ML-HSE gives C13H13IN2OS (P-1, No. 2) an estimated band gap of 3.49 eV. an ML model of the study of a defect (r²SCAN, against HSE06's band edges) gives a C_i center in Be3Cu6Si3Se8S4 (P4/nmm, No. 129) (remark: further charges may be stable) a mid-gap defect formation energy in the most favourable chemical-potential limit of 3.73 eV. ML-r²SCAN+rVV10 predicts that Ca4P2Se (I-42d, No. 122) has an estimated band gap of 2.03 eV. ML-r²SCAN gives Ca3NdMg3Al7O18 (P21) (remark: 4f levels left out) an estimated band gap of 4.83 eV. ML-r²SCAN+rVV10 predicts that Ba11As10 (Immm, No. 71) has a formation energy of -1.31 eV per atom. ML-r²SCAN predicts that SrRh6In3As (P-6m2, No. 187) has a compression modulus of 146 GPa. ML-r²SCAN gives BiCu8Ga7O16 (P1) a r2SCAN high-frequency relative permittivity of 5.75. ML-r²SCAN gives HfFe3Co4 (P4/mmm) a plasma frequency of 4.22 eV. ML-r²SCAN+D4 gives Sc2AsSe(101) (I41/amd, No. 141) a work function Φ of 3.02 eV. ML-r²SCAN+rVV10 with HSE06 band edges predicts that the Pd5B2(100) (C2/c)/FeSi(100) (P213) interface (remark: this method failed a lab check) has an n-SBH of 0.82 eV. ML-r²SCAN predicts that ErNiSn (Pnma, No. 62) has a formation energy of -0.70 eV per atom. ML-r²SCAN+rVV10 with HSE06 band edges gives Ru(0001) in contact with BaWO4(101) (scheelite type) an n-SBH of 2.21 eV.